A fitted model's guesses for real and hypothetical materials (not first-principles results)

At the ML-r2SCAN+rVV10 level, a two-layer PuGeTe slab (remark: this method failed a lab check) shows a work of separation of 0.373 J/m².
At the ML-DFT (r2SCAN) level, the (001) surface of sodium selenate (Na$_{2}$SeO$_{4}$) (Fddd) shows a surface energy of 0.35 J/m2.
According to ML-DFT (r2SCAN), V4Mo3Ru (P4/mmm) has an estimated band gap of 0.00 eV.
At the ML-DFT (r2SCAN) level, Al$_{4}$SnGe$_{2}$ (I$\bar{4}$2d) shows a formation energy of 0.07 eV/atom.
According to an ML model of a dielectric-dependent hybrid + spin-orbit coupling, β-Al0.75In0.5Ga0.75O3/β-Ga2O3 on β-Al1.25In0.25Ga0.5O3(−201) (remark: this method failed a lab check) has an electron barrier from the first layer into the second of -0.16 eV.
At the ML-r2SCAN+rVV10 level, a-Al-W-Ge-In-O (cation ratio Al:W:Ge:In = 41:36:15:8) (remark: a learned potential made the glass) shows a Young's modulus of 62 GPa.
According to ML-DFT (r2SCAN), Ca$_{3}$C$_{2}$ (R$\bar{3}$) has an estimated band gap of 0.00 eV.
At the ML-DFT (r2SCAN) level, the (01$\bar{1}$2) surface of aluminum sulfide (Al$_{2}$S$_{3}$) (R$\bar{3}$c) (from the bulk band edges) shows an ionization potential of 6.55 eV.
According to ML-DFT (r2SCAN), Cs$_{2}$NiO$_{3}$ (C2/m) (remark: without LO-TO splitting) has a highest zone-center phonon of 765 cm-1.
At the ML-DFT (r2SCAN) level, amorphous Al66Si34 oxynitride with 12% N (remark: a learned potential made the glass) shows an estimated gap with tail states of 3.68 eV.
According to ML-DFT (r2SCAN), YAl$_{2}$N$_{3}$ (P$\bar{3}$m1) has a formation energy of -1.34 eV/atom.
At the ML-DFT (r2SCAN) level, a dilute Si dopant in fcc rhodium shows a heat of solution from its element of -1.57 eV.